Compound  Functional  Remark  Energy of formation ΔE$_f$ [eV/atom]
amorphous Ti41Nb41La18 oxide  ML-r²SCAN+rVV10  a learned potential made the glass  -3.22
a-SnO$_2$-Nb$_2$O$_5$-Al$_2$O$_3$-B$_2$O$_3$ (22.3 mol% Nb$_2$O$_5$, 16.9 mol% Al$_2$O$_3$ and 14.6 mol% B$_2$O$_3$, balance SnO$_2$)  ML-r²SCAN+rVV10  a learned potential made the glass  -2.50
amorphous Mg49Fe33Zr18  ML-r²SCAN  a learned potential made the glass  0.15
a-SnO$_2$-SiO$_2$-In$_2$O$_3$-Ga$_2$O$_3$ (18.5 mol% SiO$_2$, 8.7 mol% In$_2$O$_3$ and 6.9 mol% Ga$_2$O$_3$, balance SnO$_2$)  ML-r²SCAN+rVV10  a learned potential made the glass  -1.96
a-In$_{0.56}$Zn$_{0.34}$Sn$_{0.1}$O$_{1.38}$  ML-r²SCAN+rVV10  a learned potential made the glass  -1.70
amorphous W77Ti23  ML-r²SCAN  a learned potential made the glass  0.31
amorphous Co69Al18Ge6B7  ML-r²SCAN  a learned potential made the glass  -0.04
a-SiO$_2$-TiO$_2$-Y$_2$O$_3$ (26.4 mol% TiO$_2$ and 9.9 mol% Y$_2$O$_3$, balance SiO$_2$)  ML-r²SCAN+rVV10  a learned potential made the glass  -3.21
amorphous S66Zn24Ba10 oxide  ML-r²SCAN+rVV10  a learned potential made the glass  -1.96
a-TiO$_2$-HfO$_2$-Nb$_2$O$_5$ (26.3 mol% HfO$_2$ and 5.3 mol% Nb$_2$O$_5$, balance TiO$_2$)  ML-r²SCAN+rVV10  a learned potential made the glass  -3.37
a-SiO$_2$-B$_2$O$_3$-Na$_2$O (22.2 mol% B$_2$O$_3$ and 8.5 mol% Na$_2$O, balance SiO$_2$)  ML-r²SCAN+rVV10  a learned potential made the glass  -2.77
a-Si$_{60}$Ti$_{24}$Ga$_8$S$_8$  ML-r²SCAN+rVV10  a learned potential made the glass  -0.20